| formula | space group | case | theory | remark | result |
|---|---|---|---|---|---|
| KTi3Mo10Te26 | P63/m | - | ML-r2SCAN | - | modulus of elasticity in shear 15.1 GPa |
| Ca1 Mg7 O24 Si8 | P1 | (1̄11) face | ML-r2SCAN | - | E_vac − E_VBM 6.82 eV |
| TiAl(101)/Ca₃GeO(121) interface | - | - | ML-r²SCAN+rVV10 with HSE06 band edges | this method failed a lab check | electron barrier height 0.83 eV |
| ScCu on top of In₂AsP(110) | - | - | ML-r²SCAN with HSE06 band edges | this method failed a lab check | electron barrier height -0.22 eV |
| Al | Im-3m | dilute Ru solute | ML-r2SCAN | - | impurity solution energy relative to its pure element -1.94 eV |
| Be15 S16 W1 | I4̄3m | - | ML-r²SCAN+rVV10 | - | αV/3 at 300 K 6.4 10⁻⁶/K |
| In₀.₁₈₇₅Al₀.₃₁₂₅Ga₀.₅As/Ga₀.₈₇₅In₀.₁₂₅As, pseudomorphic on AlP(001) | - | - | ML-HSE06 with spin–orbit coupling | this method failed a lab check | valence band discontinuity ΔEv (positive if higher in In₀.₁₈₇₅Al₀.₃₁₂₅Ga₀.₅As) -0.16 eV |
| Au3 Ba8 Rh1 | C222 | - | ML-r2SCAN | - | Drude plasma energy ħΩ_p 1.79 eV |
| In₀.₈₁₂₅Al₀.₁₂₅Ga₀.₀₆₂₅As/Al₀.₁₂₅In₀.₈₇₅As, pseudomorphic on InP(001) | - | - | ML-HSE06 with spin–orbit coupling | this method failed a lab check | valence band discontinuity ΔEv (positive if higher in In₀.₈₁₂₅Al₀.₁₂₅Ga₀.₀₆₂₅As) -0.02 eV |
| Bi₂Se₃(0001) with a c-BN(100) overlayer | - | - | ML-r²SCAN+rVV10 with HSE06 band edges | - | valence band discontinuity ΔEv (positive if higher in BN) -0.68 eV |
| Ca1 La2 O6 Zr1 | P2₁/c | - | ML-HSE06 | - | predicted band gap 6.01 eV |
| Mg2NdRuO6 | Pc | - | ML-r²SCAN+rVV10, quasi-harmonic to first order | - | r2SCAN-calculated average linear thermal expansivity at T = 300 K 7.6 10⁻⁶/K |
| Ge1 N1 Sc3 | P4/mbm | neutral missing nitrogen atom, under nitrogen-rich conditions | ML-r2SCAN | - | E_f 4.51 eV |
| amorphous aluminum boron silicon oxide (B/(Al+B+Si) = 0.23, Si/(Al+B+Si) = 0.12) | - | - | ML-r2SCAN | a learned potential made the glass | static dielectric constant ε0 6.70 |
| SrLa4SnS6 | F-43m | - | ML-r2SCAN | - | predicted band gap 0.37 eV |
| CsK2Cd6I2BrO6 | P-1 | at 300 K | ML-r2SCAN | - | κ_lat without phonon-isotope scattering 0.51 W/(m K) |
| ScGa₂ on top of Ge(110) | - | - | ML-r²SCAN with HSE06 band edges | this method failed a lab check | electron barrier height 0.42 eV |
| HfTiZn3 | Cmcm | neutral Hf vacancy, Hf-rich | ML-r2SCAN | - | E_f 3.08 eV |
| BaY2Ta2O9 | Cmc21 | Ba migration by the vacancy mechanism, charge: 2, path: the easiest | ML-HSE06 on a learned potential's paths | - | migration energy barrier 3.18 eV |
| B32 C16 La16 Mn1 Pd31 | I4̄2m | - | ML-PBEsol | - | heat of formation -0.54 eV per atom |
| In0.1875Ga0.8125As0.75Sb0.25/In0.0625Ga0.9375As on GaP(001) | - | - | ML-HSE06 with spin–orbit coupling | this method failed a lab check | valence band discontinuity ΔEv (positive if higher in In₀.₁₈₇₅Ga₀.₈₁₂₅As₀.₇₅Sb₀.₂₅) 0.46 eV |
| Ba1 Mg1 O7 Te2 | Ama2 | aluminum substitutional on magnesium, at the chemical potential limit most favorable to the defect | ML-r²SCAN with HSE06 band edges | further charges may be stable | energy of defect formation with the Fermi level at the gap centre 0.08 eV |
| Ti6SiGe | P-42m | (001) surface | ML-r2SCAN | - | adsorption energy E_ads of F at the r2SCAN level -2.78 eV |
| Ba2 Be1 Te3 | Pnma | tellurium diffusion via vacancies, ion charge: -2, path: the easiest | ML-HSE06 on a learned potential's paths | - | migration energy barrier 1.09 eV |
| Ta(Au) alloy at 500 K | - | - | ML-r2SCAN | - | grain-boundary segregation free energy ΔG_seg -0.56 eV |
| Al3 Fe1 Ti2 | P4̄m2 | (001) face | ML-r2SCAN | - | γ_surf 1.74 J m-2 |
| Ga₂Se₃ (gallium sesquiselenide) | Cc | palladium substitutional on selenium | an ML model of the study of a defect (r²SCAN, against HSE06's band edges) | further charges may be stable | ΔHf of the defect at EF = E_VBM + Eg/2 in its most favorable growth limit 1.40 eV |
| La3Ni4 | Cmcm | (130) surface | ML-r2SCAN | - | workfunction 2.69 eV |
| In4 P4 S1 Zn1 | I4̄ | - | ML-HSE06 | - | predicted band gap 1.52 eV |
| P63/mmc Hf(10-11) on Pmc21 AlInN2(100) [wurtzite (11-20)], fit 2 | - | - | ML-r²SCAN+rVV10 with HSE06 band edges | this method failed a lab check | electron barrier height 0.28 eV |
| amorphous Mo70Si24Ca6 oxide | - | - | ML-r2SCAN | a learned potential made the glass | static dielectric constant ε0 9.6 |
| Pd₅B₂(201)/InNbO₄(110) interface | - | - | ML-r²SCAN+rVV10 with HSE06 band edges | this method failed a lab check | electron barrier height 1.41 eV |